These calculated values have been blurred a little, so none is exact

We ran approximate r2SCAN on the 0 state of interstitially diffusing Ar in monoclinic HfO2 and found that its energy barrier for diffusion (excluding formation) (within the (1 0 0) plane) is 2.56 eV.